Machine-learning estimates for materials that may not exist (not simulated directly).

Pb4HgF10 in R-3m, no. 166
functional: ML-DFT-r2SCAN
splitting of the top two valence bands: 0.005 eV

HgLaTeI in P3m1, no. 156
functional: ML-r2SCAN+rVV10
splitting of the top two valence bands: 0.584 eV